| Formula | Symmetry | Theory | Predicted energy band gap [eV] |
|---|---|---|---|
| CeGa5Sn | Pnma | ML-DFT (r2SCAN) | 0.00 |
| C33H33Fe3LuO3P3 | R3 | ML-r2SCAN+rVV10 | 1.55 |